Estimates, from a fitted model

ML-estimated Debye temperature Θ_D [kelvin]
B0.06Co3Ga0.94N is 448
Ta0.54Fe0.37Al0.0765In0.0135 (R-3m) is 337
Er26Ru8Sn9 is 210
Ni5Ge2 is 385
BaI4O4 is 145
LaCa0.79Ba0.21NiO4 is 410
Fe2.8SiGe0.2 is 482
Re0.96Fe0.04 is 402
K2PtAu is 150
V0.11Nb0.89 is 268
HfNbLu is 200
W5Sb0.86B2.14 is 360
GePdSe3 is 177
Al12CeGaTc3 is 430
BaP2Ru2 is 322
KPdS is 220